Surrogate-model predictions (not calculations):

When ZrRu6Al5 in Immm is calculated with ML-PBEsol, the E_form is -0.65 eV per atom.

We ran ML-r2SCAN on La3Y2Rh2 in C2/m and found that its E_form is -0.52 eV per atom.